{"compound": "D03 LaMg3 (100) on a rhombohedral CdCN2 (01-12) substrate", "method": "ML-r²SCAN+rVV10", "remark": "this method failed a lab check", "work of separation [J/m²]": 1.54}
{"compound": "PtAl2 in contact with In2AsP (001)", "method": "ML-r²SCAN with HSE06 band edges", "remark": "this method failed a lab check", "electron barrier [eV]": 0.00}
{"compound": "amorphous SiO2–Al2O3–B2O3 (76.5 mol% SiO2, 17.3 mol% Al2O3, 6.2 mol% B2O3)", "method": "ML-r2SCAN", "remark": "a learned potential made the glass", "static dielectric constant": 4.50}
{"compound": "Rh", "space_group": "Fm-3m", "system": "dilute Mg solute", "method": "ML-r2SCAN", "heat of solution from its element [eV]": -0.83}
{"compound": "Sr2AcGeO6", "space_group": "P21/c", "method": "ML-r2SCAN", "plasma frequency [eV]": 0.77}
{"compound": "cubic Cu3Au (100) on a tetragonal BaS3 (001) substrate", "method": "ML-r²SCAN+rVV10", "remark": "this method failed a lab check", "work of separation [J/m²]": 2.05}
{"compound": "Tl2H2Se", "space_group": "R-3m, no. 166", "method": "ML-HSE06", "estimated band gap [eV]": 0.82}
{"compound": "Hf3ScTi4C6", "space_group": "C2/m, no. 12", "system": "(3 1 -1) face", "method": "ML-r2SCAN", "adsorption energy of F by r2SCAN [eV]": -2.71}
{"compound": "Sc3Si5 in contact with 3C-SiC (001)", "method": "ML-r2SCAN", "interface energy [J/m²]": 1.84}
{"compound": "Sr4SbSe2", "space_group": "Cmcm, no. 63", "method": "ML-HSE06", "estimated band gap [eV]": 0.00}
{"compound": "RuAsO", "space_group": "Imm2, no. 44", "system": "(1 0 0) face", "method": "ML-r²SCAN+rVV10", "surface energy [J/m2]": 1.27}
{"compound": "Ga2TeSe2", "space_group": "I4_1md, no. 109", "system": "N_Te", "method": "ML-r²SCAN+rVV10 with HSE06 band edges", "remark": "further charges may be stable", "transition level above valence band (0/-1) [eV]": 0.77}
{"compound": "cubic CdS (110) on a P-AuBr (001) substrate", "method": "ML-r²SCAN+rVV10", "remark": "this method failed a lab check", "work of separation [J/m²]": 0.22}
{"compound": "Co2HgSiTe3S", "space_group": "Cm", "system": "P on Si's site", "method": "ML-r²SCAN+rVV10 with HSE06 band edges", "remark": "further charges may be stable", "transition level above valence band (0/-1) [eV]": 0.73}
{"compound": "MnZrCl6", "space_group": "C2", "method": "ML-r²SCAN+U", "bulk modulus [GPa]": 11.7}
{"compound": "Er5Si3 on InGaAs2(001)", "method": "ML-r2SCAN", "interface energy [J/m²]": -1.05}
{"compound": "a-ZrO2 with a crystalline W3Mo metal gate", "method": "ML-r2SCAN", "remark": "a learned potential made the glass; this method failed a lab check", "effective work function [eV]": 3.99}
{"compound": "NiAl (110) in contact with WB (112) (α-MoB type)", "method": "ML-r²SCAN+rVV10", "remark": "this method failed a lab check", "work of separation [J/m²]": 3.47}
{"compound": "Eu3BeS", "space_group": "Pm-3m, no. 221", "method": "ML-r2SCAN", "formation energy [eV/atom]": -0.87}
{"compound": "AlAs/In0.125Al0.4375Ga0.4375P on GaAs(001)", "method": "ML-HSE06 + SOC", "remark": "this method failed a lab check", "hole barrier from the first layer into the second [eV]": 0.04}
{"compound": "TiTe2 contact to ML ZrS2", "method": "ML-r²SCAN+rVV10 with HSE06 band edges", "remark": "this method failed a lab check", "electron barrier [eV]": 0.28}
{"compound": "a-HfO2 with a crystalline W3YN4 metal gate, with 7 interfacial O atoms per nm²", "method": "ML-r2SCAN", "remark": "a learned potential made the glass; this method failed a lab check", "effective work function [eV]": 4.51}
{"compound": "NaTl-type LiGa (111) on a hexagonal TaSi2 (0001) substrate", "method": "ML-r²SCAN+rVV10", "remark": "this method failed a lab check", "work of separation [J/m²]": 1.95}
{"compound": "Bi4AsTe7", "space_group": "P-3m1, no. 164", "method": "ML-rev-vdW-DF2", "formation energy [eV/atom]": -0.12}